# Predictions of a model fitted to DFT for known or invented materials (not calculations)

compound; symmetry; functional; estimated least direct gap [eV]
NaSr2YbCr2O8; Cm; ML-HSE06 hybrid DFT; 2.54
Rb2LiSiH2O5; Cmm2; ML-HSE06 hybrid DFT; 5.50
C8H7BrPt2Al; P-1; ML-r²SCAN+rVV10; 1.52
Th2Si6GeSe12S7; R-3c; ML-HSE06 hybrid DFT; 2.55